Estimates for ideal, clean interfaces

Crystal & Method & Remark & Result \\
\hline
film of orthorhombic Pd$_{7}$Se$_{4}$ (010) on InSe (0001) (P$\bar{6}$m2) & ML-predicted r2SCAN+rVV10 & this method failed a lab check: work of separation & work of separation per unit area 0.72 J/m² \\
film of hexagonal CuS (0001) on monoclinic Y$_{2}$Si$_{2}$O$_{7}$ (110) & ML-predicted r2SCAN+rVV10 & this method failed a lab check: work of separation & work of separation per unit area 0.68 J/m² \\
film of bcc Ta (111) on rhombohedral RbTbSe$_{2}$ (10$\bar{1}$4) & ML-predicted r2SCAN+rVV10 & this method failed a lab check: work of separation & work of separation per unit area 1.5 J/m² \\
Fm-3m K2PtCl6(100) on Fddd InOF(011) & ML-predicted r2SCAN+rVV10 & - & work of separation per unit area 0.35 J/m² \\
Pmmn Ag3Sn(001) on P4/mbm KAlF4(102) & ML-predicted r2SCAN+rVV10 & this method failed a lab check: work of separation & work of separation per unit area 0.26 J/m² \\
film of cubic RuAl (110) on tetragonal Ba$_{3}$SiO$_{5}$ (112) & ML-predicted r2SCAN+rVV10 & this method failed a lab check: work of separation & work of separation per unit area 0.51 J/m² \\
P-3m1 Co2AlSi2(01-11) on P4/nmm PbClF(001) & ML-predicted r2SCAN+rVV10 & this method failed a lab check: work of separation & work of separation per unit area 0.43 J/m² \\
film of tetragonal Ti$_{2}$N (110) on cubic TaC (100) & ML-predicted r2SCAN+rVV10 & - & work of separation per unit area 3.25 J/m² \\
P63/mmc Ru(10-10) on Fd-3m YIr2(111) & ML-predicted r2SCAN+rVV10 & - & work of separation per unit area 4.11 J/m² \\
film of hexagonal ZrNi$_{3}$ (0001) on γ′-Cu$_{3}$Al (100) & ML-predicted r2SCAN+rVV10 & - & work of separation per unit area 3.99 J/m² \\
R-3m CaCN2(01-12) on P-3m1 CaZn2As2(0001) & ML-predicted r2SCAN+rVV10 & - & work of separation per unit area 0.74 J/m² \\
film of rhombohedral MoB$_{2}$ (10$\bar{1}$4) on rhombohedral Ba$_{3}$Nb$_{2}$O$_{8}$ (01$\bar{1}$2) & ML-predicted r2SCAN+rVV10 & this method failed a lab check: work of separation & work of separation per unit area 1.21 J/m² \\
Fm-3m ZrN(100) on Cmcm YGe(010) & ML-predicted r2SCAN+rVV10 & - & work of separation per unit area 1.6 J/m² \\
film of hexagonal WC (10$\bar{1}$1) on MAX-phase Ti$_{2}$GaN (0001) & ML-predicted r2SCAN+rVV10 & - & work of separation per unit area 5.03 J/m² \\
film of hexagonal Ru (10$\bar{1}$1) on cubic SrHg (111) & ML-predicted r2SCAN+rVV10 & - & work of separation per unit area 2.62 J/m² \\
film of monoclinic As$_{2}$Te$_{3}$ (001) on rhombohedral TlBiS$_{2}$ (0001) & ML-predicted r2SCAN+rVV10 & - & work of separation per unit area 0.3 J/m² \\
film of tetragonal Zr$_{3}$GeO$_{8}$ (001) on SiO$_{2}$ (001) (P4$_{1}$2$_{1}$2) & ML-predicted r2SCAN+rVV10 & - & work of separation per unit area 2.87 J/m² \\
film of rhombohedral LiRhO$_{2}$ (0001) on hexagonal MoS$_{2}$ (0001) & ML-predicted r2SCAN+rVV10 & - & work of separation per unit area 0.42 J/m² \\
film of orthorhombic CaAg (001) on orthorhombic Ru$_{5}$Si$_{3}$ (110) & ML-predicted r2SCAN+rVV10 & - & work of separation per unit area 2.76 J/m² \\
film of tetragonal NbAs (103) on cubic ZrN (100) & ML-predicted r2SCAN+rVV10 & - & work of separation per unit area 1.78 J/m² \\
I4/mmm ZrH2(101) on Pm-3n Nb3Ge(110) & ML-predicted r2SCAN+rVV10 & - & work of separation per unit area 2.8 J/m² \\
film of cubic Ba$_{3}$SnO (110) on tetragonal AlInP$_{2}$ (112) [zincblende (110)] & ML-predicted r2SCAN+rVV10 & this method failed a lab check: work of separation & work of separation per unit area 1.17 J/m² \\
Mg (0001) bonded to C40-type TaSi$_{2}$ (11$\bar{2}$1) & ML-predicted r2SCAN+rVV10 & this method has passed no lab check, and failed one on pairs that react & interface separation energy 2.04 J/m² \\
film of orthorhombic Te$_{2}$SO$_{7}$ (010) on cubic CaTe (100) & ML-predicted r2SCAN+rVV10 & - & work of separation per unit area 0.25 J/m² \\
film of fcc Pt (100) on tetragonal TiGa$_{3}$ (001) & ML-predicted r2SCAN+rVV10 & - & work of separation per unit area 4.88 J/m² \\
film of MoSi2-type OsAl$_{2}$ (101) on rutile CoF$_{2}$ (100) & ML-predicted r2SCAN+rVV10 & - & work of separation per unit area 2.16 J/m² \\
film of orthorhombic PtGe$_{2}$ (101) on hexagonal Ta$_{2}$GaC (0001) & ML-predicted r2SCAN+rVV10 & - & work of separation per unit area 3.86 J/m² \\
film of orthorhombic Ca$_{3}$VN$_{3}$ (010) on rhombohedral Ga$_{2}$O$_{3}$ (0001) & ML-predicted r2SCAN+rVV10 & - & work of separation per unit area 2.41 J/m² \\
Rh (001) bonded to TiSi$_{2}$ (010) (C49 type) & ML-predicted r2SCAN+rVV10 & this method has passed no lab check, and failed one on pairs that react & interface separation energy 5.4 J/m² \\
film of hexagonal MoN (10$\bar{1}$0) on tetragonal Cu$_{2}$CdSnS$_{4}$ (001) & ML-predicted r2SCAN+rVV10 & this method failed a lab check: work of separation & work of separation per unit area 1.32 J/m² \\
film of monoclinic TaTe$_{2}$ (20$\bar{1}$) on cubic CdTe (110) & ML-predicted r2SCAN+rVV10 & this method failed a lab check: work of separation & work of separation per unit area 0.24 J/m² \\
P6422 TaSi2(0001) on I4/mmm Na2HgO2(001) & ML-predicted r2SCAN+rVV10 & this method failed a lab check: work of separation & work of separation per unit area 1.73 J/m² \\